Estimates from a network trained on simulations (not simulated directly).

| compound | functional | remark | interface separation energy [J/m^2] |
|---|---|---|---|
| Fm-3m Ag(100) on Imma SiB3(100) | ML-r2SCAN+rVV10 | this method failed a lab check | 2.4 |
| tetragonal Ni2B (101)/A-type Nd2O3 (01-11) | ML-r2SCAN+rVV10 | this method failed a lab check | 1.7 |
| P6/mmm TiB2(10-12) on Immm CsS(011) | ML-r2SCAN+rVV10 | this method failed a lab check | 1.7 |
| rhombohedral KLaO2 (0001)/orthorhombic CaB2O4 (001) | ML-r2SCAN+rVV10 | this method failed a lab check | 0.2 |
| orthorhombic Sr2Si (100)/cubic La (100) | ML-r2SCAN+rVV10 | this method failed a lab check | 1.2 |
| TiO2 (112) [I4_1/amd]/HgBr (110) [Pm-3m], lattice match 2 | ML-r2SCAN+rVV10 | this method failed a lab check | 0.4 |
| C2/m Ga4GeO8(001) on I-4 Cu2ZnSnS4(001), fit 2 | ML-r2SCAN+rVV10 | this method failed a lab check | 0.9 |
| rhombohedral Ga2O3 (0001)/tetragonal SrTiN2 (001) | ML-r2SCAN+rVV10 | this method failed a lab check | 2.0 |
| zircon-type HfSiO4 (110)/cubic BaO (100) | ML-r2SCAN+rVV10 | this method failed a lab check | 0.6 |
| rutile IrO2 (110)/AgAsF6 (110) [Ia-3] | ML-r2SCAN+rVV10 | this method failed a lab check | 1.0 |
| tetragonal Fe2B (101)/orthorhombic Zn2SnO4 (001) [spinel (100)] | ML-r2SCAN+rVV10 | this method failed a lab check | 2.2 |
| rhombohedral MgAl2Se4 (0001)/rock-salt LiF (100), lattice match 2 | ML-r2SCAN+rVV10 | this method failed a lab check | 0.2 |
| orthorhombic LiC (101)/cubic C (111) | ML-r2SCAN+rVV10 | this method failed a lab check | 2.6 |
| antiperovskite Ti3InN (111)/orthorhombic SrGa2Te4 (010) | ML-r2SCAN+rVV10 | this method failed a lab check | 1.3 |
| α-MoB (001)/α-Zn2SiO4 (21-31) | ML-r2SCAN+rVV10 | this method failed a lab check | 1.5 |
| cubic ZnS (110)/rhombohedral YOF (0001) | ML-r2SCAN+rVV10 | this method failed a lab check | 0.5 |